Estimated by a model fitted to DFT

## monoclinic hafnium dioxide (#14), Be-Ti pair (Be_Hf–Ti_Hf)
ML-estimated HSE06 results
remark: shallow levels aren't counted
transition level ε(4−/3−) measured from the VBM: 5.64 eV